These calculated values have been blurred a little, so none is exact

1. 4H-silicon carbide, substitutional vanadium on the Si site paired with a vacant Si site: approximate HSE06 (remark: vanadium_Si–v_Si can rearrange into a lower defect; v_Si can rearrange into a lower defect) pairing energy for vanadium_Si^0 + Vac_Si^-1 → (vanadium_Si-Vac_Si)^-1 (energy released on pairing) 0.97 eV
2. diamond (carbon), Be-vacancy pair (Be_C–Vac_C): approximate HSE06 transition level ε(-1/-2) measured from the VBM 2.61 eV
3. HfO2 (hafnium oxide) (space group Pca21), Ru_i diffusion, polar orthorhombic, charge state +2: approximate HSE06 migration energy (Em) parallel to [0 0 1] 4.04 eV
4. hexagonal boron nitride, C-vacancy pair (C_N–Vac_N): approximate HSE06 (remark: C_N–v_N(0) has rearranged away from the named sites) transition level ε(+1/0) measured from the VBM 0.28 eV